# Surrogate-model predictions (not first-principles results)

1. interface of In0.375Al0.625As0.75P0.25 with In0.5625Ga0.4375As0.875P0.125, coherently strained to (001)-oriented GaAs0.3125Sb0.6875: ML-HSE06 + SOC (remark: this method failed a lab check) barrier height for electrons going from In0.375Al0.625As0.75P0.25 to In0.5625Ga0.4375As0.875P0.125 -0.8 eV
2. interface of Al0.5625Ga0.4375As with In0.4375Ga0.5625P, coherently strained to (110)-oriented GaAs: ML-HSE06 + SOC (remark: this method failed a lab check) barrier height for electrons going from Al0.5625Ga0.4375As to In0.4375Ga0.5625P -0.2 eV
3. In0.25Ga0.75As/In0.3125Al0.6875P on InP(001): ML-HSE06 + SOC (remark: this method failed a lab check) barrier height for electrons going from In0.25Ga0.75As to In0.3125Al0.6875P 0.5 eV
4. interface of AlAs0.5625Sb0.4375 with In0.125Ga0.875As, coherently strained to (110)-oriented In0.6875Ga0.3125P: ML-HSE06 + SOC (remark: this method failed a lab check) barrier height for electrons going from AlAs0.5625Sb0.4375 to In0.125Ga0.875As -0.3 eV
5. interface of GaAs with Zn0.875Mg0.125Se, coherently strained to (110)-oriented Al0.875Ga0.125P: ML-HSE06 + SOC (remark: this method failed a lab check) barrier height for electrons going from GaAs to Zn0.875Mg0.125Se 0.0 eV
6. interface of Si0.75Ge0.1875Sn0.0625 with Ge, coherently strained to (001)-oriented Ge: ML-HSE06 + SOC (remark: this method failed a lab check) barrier height for electrons going from Si0.75Ge0.1875Sn0.0625 to Ge 0.5 eV
7. interface of In0.9375Ga0.0625P with Cd0.4375Mg0.5625Se, coherently strained to (001)-oriented InP: ML-HSE06 + SOC (remark: this method failed a lab check) barrier height for electrons going from In0.9375Ga0.0625P to Cd0.4375Mg0.5625Se 0.3 eV
8. Si0.15625Ge0.71875Sn0.125/Si0.09375Ge0.90625 on Si(110): ML-HSE06 + SOC (remark: this method failed a lab check) barrier height for electrons going from Si0.15625Ge0.71875Sn0.125 to Si0.09375Ge0.90625 0.3 eV
9. interface of In0.625Al0.375As with In0.75Ga0.25As0.875P0.125, coherently strained to (001)-oriented InP: ML-HSE06 + SOC (remark: this method failed a lab check) barrier height for electrons going from In0.625Al0.375As to In0.75Ga0.25As0.875P0.125 -0.4 eV
10. In0.5Ga0.5As/In0.5Al0.3125Ga0.1875As on GaSb(001): ML-HSE06 + SOC (remark: this method failed a lab check) barrier height for electrons going from In0.5Ga0.5As to In0.5Al0.3125Ga0.1875As 0.3 eV
11. interface of In0.1875Al0.8125As0.375Sb0.625 with GaSb, coherently strained to (001)-oriented InP: ML-HSE06 + SOC (remark: this method failed a lab check) barrier height for electrons going from In0.1875Al0.8125As0.375Sb0.625 to GaSb 0.0 eV
12. interface of ZnS with In0.5Al0.5As, coherently strained to (001)-oriented GaAs: ML-HSE06 + SOC (remark: this method failed a lab check) barrier height for electrons going from ZnS to In0.5Al0.5As 0.0 eV